A fitted model's guesses for real and hypothetical materials:

We ran ML-hybrid DFT (HSE06) on Ca$_3$CdO$_4$ (Cmmm) and found that its electronic contribution to the dielectric constant is 3.67. When LiMg$_2$AlS$_4$ (I$\bar{4}$2m) is calculated with ML-r2SCAN+rVV10, the bulk elastic modulus is 56 GPa. When the interface between Sb(0001) and LaAlO$_3$(10$\bar{1}$0) is calculated with ML-r2SCAN+rVV10 with HSE06 band edges, the Schottky barrier Φ$_n$ is 2.23 eV. We ran ML-r2SCAN with HSE06 band edges on F substituting for Se in LaBiCu$_2$O$_2$Se$_2$ (P4mm) (remark: further charges may be stable) and found that its ε(0/+) − E$_v$ is 1.00 eV. When a neutral O monovacancy in Cs$_2$Sr$_8$O$_8$(O$_2$) (P1) (μ_O at the O-rich limit) is calculated with ML-r2SCAN+rVV10, the E$_f$ is 0.69 eV. We ran ML-DFT (r2SCAN) on largely disordered Sc$_3$Ir on an a-ZrO$_2$ substrate (remark: a learned potential made the glass) and found that its unrelaxed W$_{sep}$ is 4.82 J m-2. When the (011) surface of CoFeB2 (Pnma) is calculated with ML-DFT (r2SCAN), the specific surface energy is 2.63 J m-2. We ran ML-DFT (r2SCAN) on Rh$_5$In$_4$Sn (P4/mmm) and found that its ω$_p$ is 4.55 eV.